Estimated by a model fitted to DFT

| formula | space group | case | functional | migration barrier [eV] |
|---|---|---|---|---|
| SiC | No. 186 | As(i) migration, 4H, +3 charge state | ML-predicted DFT (r2SCAN) | 2.53 |